Estimated by a model fitted to DFT

Task: estimate the ML-r2SCAN meta-GGA result for Br_i diffusion in rhombohedral LaAlO3 (R-3c, #167) (charge state -1).
Answer: migration barrier 1.21 eV

Q: What does ML-r2SCAN meta-GGA give for Ga-vacancy-assisted migration of Ga-site W in Ga1 P1 (charge state 0)?
A: The migration barrier is 2.37 eV.

Q: What does surrogate r2SCAN meta-GGA give for Si-vacancy-assisted migration of Si-site Mn in C54 TiSi2 (Fddd, #70)?
A: The migration barrier is 1.14 eV.

Q: What does ML-HSE06 hybrid DFT give for P migration by the interstitial mechanism in SiC (F-43m) (3C, charge +3)?
A: The migration barrier is 2.92 eV.

Task: estimate the ML-estimated HSE06 hybrid DFT result for Ge_i diffusion in In1 P1 (charge state 0).
Answer: migration barrier 0.8 eV

Task: estimate the ML-predicted r2SCAN meta-GGA result for N-vacancy-assisted migration of N-site Sn in rock-salt ZrN (Fm-3m, #225).
Answer: migration barrier 4.7 eV

Q: What does ML-r2SCAN meta-GGA give for As migration by the interstitial mechanism in ZnS (F-43m) (zinc-blende, charge -1)?
A: The migration barrier is 0.75 eV.

Q: What does estimated HSE06 hybrid DFT give for O-vacancy-assisted migration of O-site Br in zircon-type ZrSiO4 (I41/amd, #141) (charge state +1)?
A: The migration barrier is 4.18 eV.